Estimated by a model fitted to DFT

ML-predicted r2SCAN+rVV10 gives Fe$_2$B(001) (I4/mcm) on a FeRh(111) (Pm$\bar{3}$m) substrate a work of separation of 4.61 J/m².
ML-predicted r2SCAN+rVV10 predicts that P-421c Pd4S(100) on Fm-3m TmN(100) (remark: this method failed a lab check: work of separation) has a work of separation of 2.38 J/m².
ML-predicted r2SCAN+rVV10 predicts that CsICl$_2$(01$\bar{1}$2) (R$\bar{3}$m) on a SnS$_2$(0001) (P$\bar{3}$m1) substrate has a work of separation of 0.14 J/m².
ML-predicted r2SCAN+rVV10 gives Pm-3m VTc(111) on Fm-3m TaN(100) a work of separation of 3.73 J/m².
ML-predicted r2SCAN+rVV10 gives ZrC(100) (Fm$\bar{3}$m) on a SrCaGe(100) (Pnma) substrate (remark: this method failed a lab check: work of separation) a work of separation of 0.93 J/m².
ML-predicted r2SCAN+rVV10 predicts that SiTe$_2$(01$\bar{1}$1) (P$\bar{3}$m1) on a SrS(100) (Fm$\bar{3}$m) substrate (remark: this method failed a lab check: work of separation) has a work of separation of 0.3 J/m².
ML-predicted r2SCAN+rVV10 predicts that Au(100) (Fm$\bar{3}$m) on a LaCuOSe(101) (P4/nmm) substrate (remark: this method failed a lab check: work of separation) has a work of separation of 1.05 J/m².
ML-predicted r2SCAN+rVV10 predicts that NiSi$_2$(110) (Fm$\bar{3}$m) on a TiO$_2$(101) (I4$_1$/amd) substrate (remark: this method failed a lab check: work of separation) has a work of separation of 0.73 J/m².
ML-predicted r2SCAN+rVV10 predicts that OsP$_2$(010) (Pnnm) on a LaYO$_3$(110) (Pnma) substrate has a work of separation of 1.56 J/m².
ML-predicted r2SCAN+rVV10 gives BiAlO$_3$(11$\bar{2}$0) (R3c) on a Si$_2$N$_2$O(110) (Cmc2$_1$) substrate a work of separation of 2.05 J/m².
ML-predicted r2SCAN+rVV10 predicts that TiSi$_2$(010) (Cmcm) on a KLaO$_2$(10$\bar{1}$4) (R$\bar{3}$m) substrate (remark: this method failed a lab check: work of separation) has a work of separation of 0.96 J/m².
ML-predicted r2SCAN+rVV10 gives Hf(10$\bar{1}$1) (P6$_3$/mmc) on a Bi$_2$Te$_3$(0001) (R$\bar{3}$m) substrate (remark: this method failed a lab check: work of separation) a work of separation of 2.1 J/m².
ML-predicted r2SCAN+rVV10 predicts that Fm-3m ScSb(100) on Fm-3m Rb2Te(110) (remark: this method failed a lab check: work of separation) has a work of separation of 0.4 J/m².
ML-predicted r2SCAN+rVV10 predicts that ScPt$_3$(111) (Pm$\bar{3}$m) on a SrPd$_2$(111) (Fd$\bar{3}$m) substrate has a work of separation of 2.89 J/m².
ML-predicted r2SCAN+rVV10 gives Ti$_5$Si$_4$(001) (P4$_1$2$_1$2) on a KCl(100) (Fm$\bar{3}$m) substrate (remark: this method failed a lab check: work of separation) a work of separation of 0.62 J/m².
ML-predicted r2SCAN+rVV10 gives Pnma Pt2Ge3(001) on Fm-3m AgBr(111) (remark: this method failed a lab check: work of separation) a work of separation of 0.85 J/m².
ML-predicted r2SCAN+rVV10 gives TiO$_2$(110) (P4$_2$/mnm) on a Li$_2$Se(110) (Fm$\bar{3}$m) substrate a work of separation of 0.59 J/m².
ML-predicted r2SCAN+rVV10 gives La(111) (Fm$\bar{3}$m) on a PbTi$_3$O$_7$(001) (P2$_1$/m) substrate (remark: this method failed a lab check: work of separation) a work of separation of 2.64 J/m².
ML-predicted r2SCAN+rVV10 gives the Be(0001)–Ti$_2$N(111) (anti-rutile structure) interface (remark: this method has passed no lab check, and failed one on pairs that react) a work of separation of 2.92 J/m².
ML-predicted r2SCAN+rVV10 predicts that R-3m NaInS2(10-14) on Cmc21 Rb2S3(110) has a work of separation of 0.33 J/m².
ML-predicted r2SCAN+rVV10 gives Zr$_2$Ni(101) (I4/mcm) on a Pm(0001) (P6$_3$/mmc) substrate a work of separation of 2.75 J/m².
ML-predicted r2SCAN+rVV10 gives Ni$_3$N(11$\bar{2}$1) (P6$_3$22) on a TaB(001) (Cmcm) substrate a work of separation of 4.96 J/m².
ML-predicted r2SCAN+rVV10 gives ScAs(100) (Fm$\bar{3}$m) on a MoS$_2$(0001) (P6$_3$/mmc) substrate (remark: this method failed a lab check: work of separation) a work of separation of 0.38 J/m².
ML-predicted r2SCAN+rVV10 predicts that Cmcm BaPdS2(110) on R-3 MgPSe3(0001) has a work of separation of 0.34 J/m².